Within ML-r2SCAN+rVV10 with HSE06 band edges, a film of cubic Pd<sub>3</sub>Sn(110) on rhombohedral GeTe(11-20) (remark: this method failed a lab check) is found to have an electron barrier of 0.67 eV. Cmcm Pd3S(001) on I41/amd TiO2(101) was studied in ML-r2SCAN+rVV10 with HSE06 band edges (remark: this method failed a lab check), where its electron barrier equals 0.27 eV. P63/mmc Re(10-10) on Cmc21 Ag2GeS3(100) was studied in ML-r2SCAN+rVV10 with HSE06 band edges (remark: this method failed a lab check), where its electron barrier equals 0.74 eV. Within ML-r2SCAN+rVV10 with HSE06 band edges, a film of rhombohedral Bi(01-15) on orthorhombic KO(110) (remark: this method failed a lab check) is found to have an electron barrier of 2.71 eV. Within ML-r2SCAN+rVV10 with HSE06 band edges, Pm-3m LaPb3(111) on P-3m1 SnS2(0001) (remark: this method failed a lab check) is found to have an electron barrier of 0.31 eV. Within ML-r2SCAN+rVV10 with HSE06 band edges, a film of A15 Cr<sub>3</sub>Si(100) on PbFCl-type BaHCl(001) (remark: this method failed a lab check) is found to have an electron barrier of 1.33 eV. Within ML-r2SCAN+rVV10 with HSE06 band edges, a film of 1T'-MoTe<sub>2</sub>(001) on cubic CdF<sub>2</sub>(111), coincidence cell 3 (remark: this method failed a lab check) is found to have an electron barrier of 0.87 eV. Within ML-r2SCAN+rVV10 with HSE06 band edges, a film of rock-salt NdS(100) on cubic CaS(100) (remark: this method failed a lab check; 4f levels left out) is found to have an electron barrier of 0.29 eV. a film of hexagonal Pt<sub>2</sub>Ge(10-10) on cubic KMgF<sub>3</sub>(100) was studied in ML-r2SCAN+rVV10 with HSE06 band edges (remark: this method failed a lab check), where its electron barrier equals 4.75 eV. a film of hexagonal Ti<sub>2</sub>AlC(0001) on cubic Ar(111) was studied in ML-r2SCAN+rVV10 with HSE06 band edges (remark: this method failed a lab check), where its electron barrier equals 3.69 eV. Pm-3m NdHg(100) on Fdd2 TiP2S6(100) was studied in ML-r2SCAN+rVV10 with HSE06 band edges (remark: this method failed a lab check; 4f levels left out), where its electron barrier equals 0.45 eV. Within ML-r2SCAN+rVV10 with HSE06 band edges, a film of hexagonal Zr<sub>5</sub>Si<sub>3</sub>(10-10) on orthorhombic Ca<sub>3</sub>VN<sub>3</sub>(001) (remark: this method failed a lab check) is found to have an electron barrier of 0.53 eV. Within ML-r2SCAN+rVV10 with HSE06 band edges, a film of C49 ZrSi<sub>2</sub>(010) on orthorhombic SrCaSi(001), coincidence cell 2 (remark: this method failed a lab check) is found to have an electron barrier of 0.54 eV. C2/m CuAl(11-2) on P21/m HfSe3(101), fit 3 was studied in ML-r2SCAN+rVV10 with HSE06 band edges (remark: this method failed a lab check), where its electron barrier equals 0.66 eV. P-6m2 TaN(10-11) on Pnnm OsAs2(101) was studied in ML-r2SCAN+rVV10 with HSE06 band edges (remark: this method failed a lab check), where its electron barrier equals 0.64 eV. a film of cubic HfW<sub>2</sub>(110) on tetragonal AlInAs<sub>2</sub>(100) [zincblende (110)], coincidence cell 2 was studied in ML-r2SCAN+rVV10 with HSE06 band edges (remark: this method failed a lab check), where its electron barrier equals 0.51 eV. Within ML-r2SCAN+rVV10 with HSE06 band edges, P6/mmm TaB2(0001) on P63/mmc CaIn2P2(0001) (remark: this method failed a lab check) is found to have an electron barrier of 1.17 eV. Within ML-r2SCAN+rVV10 with HSE06 band edges, P-3m1 PtSe2(0001) on Pnma GeS(100) (remark: this method failed a lab check) is found to have an electron barrier of 1.28 eV. Within ML-r2SCAN+rVV10 with HSE06 band edges, a film of cubic LuMg(110) on tetragonal CaMoO<sub>4</sub>(001) (remark: this method failed a lab check) is found to have an electron barrier of 0.38 eV. Within ML-r2SCAN+rVV10 with HSE06 band edges, P63/mmc Nb2GaC(0001) on C2/m Ga4GeO8(001) (remark: this method failed a lab check) is found to have an electron barrier of 0.56 eV. Within ML-r2SCAN+rVV10 with HSE06 band edges, a film of fcc Cu(100) on orthorhombic ThS<sub>2</sub>(001) (remark: this method failed a lab check) is found to have an electron barrier of 0.10 eV. Within ML-r2SCAN+rVV10 with HSE06 band edges, a film of orthorhombic Mo<sub>2</sub>C(111) on orthorhombic LaYO<sub>3</sub>(100) (remark: this method failed a lab check) is found to have an electron barrier of 2.53 eV. Within ML-r2SCAN+rVV10 with HSE06 band edges, a film of tetragonal YSi<sub>2</sub>(103) on tetragonal Ag<sub>2</sub>BaGeS<sub>4</sub>(001), coincidence cell 2 (remark: this method failed a lab check) is found to have an electron barrier of 0.69 eV. Within ML-r2SCAN+rVV10 with HSE06 band edges, Pm-3m LuMg(100) on Fm-3m PbSe(100) (remark: this method failed a lab check) is found to have an electron barrier of 0.01 eV.